1. scandium antimonide (ScSb) (P6₃/mmc, No. 194): ML-r²SCAN+rVV10 incompressibility 71 GPa
2. Cu-Rh-Sn compound Cu₂RhSn (P4/mmm, No. 123): ML-r2SCAN incompressibility 163 GPa
3. La-Mg-In compound LaMg₄In₁₅ (P4/mmm, No. 123): ML-r2SCAN incompressibility 46.6 GPa
4. iridium aluminum silicide (Ir₁₉Al₁₈Si₂₄) (I4/mmm, No. 139): ML-r2SCAN incompressibility 187 GPa
5. Rb6Li2Sn8Te5S15 (P-1): ML-r²SCAN+rVV10 incompressibility 17.7 GPa
6. Y-Ga-Al compound Y₃GaAl₂ (P4/mmm, No. 123): ML-r2SCAN incompressibility 67 GPa
7. Co-Ru compound CoRu₃ (Fm3̄m, No. 225): ML-r2SCAN incompressibility 282 GPa
8. Mn₂TcO₃(PO₄) (P3̄m1, No. 164): ML-r²SCAN+U incompressibility 99 GPa